Calculated results with some random noise added

Task: estimate the approximate HSE06 result for boron substituting for germanium paired with a missing silicon atom in zinc-blende SiGe in F-43m (an ordered alloy).
Answer: CBM-referenced depth of ε(+1/0) 0.87 eV

Q: What does approximate HSE06 give for a single Bi atom replacing Si with Te on the Si sublattice as its nearest neighbour in silicon?
A: The transition level below conduction band (+3/+1) is 1.13 eV.

Q: What does approximate HSE06 give for Ti in place of one Hf atom next to the Si vacancy in HfSiO4 in I41/amd (remark: Ti_Hf–v_Si(-4) may not be converged; the host may rearrange around Ti_Hf–v_Si(-5); Ti_Hf–v_Si(-5) may not be converged; Ti_Hf–v_Si can rearrange into a lower defect)?
A: The E_C − ε(-4/-5) is 0.97 eV.

Task: estimate the approximate HSE06 result for the nearest-neighbour pair of Sr occupying one Hf site and Al occupying one Hf site in HfO2 in Pca21 (remark: the host may rearrange around Al_Hf–Sr_Hf(+3); the host may rearrange around Al_Hf–Sr_Hf(0)).
Answer: depth of the +3/0 level below the CBM 5.6 eV

Q: What does approximate HSE06 give for carbon on the nitrogen site in h-BN in P63/mmc?
A: The E_C − ε(+1/0) is 5.78 eV.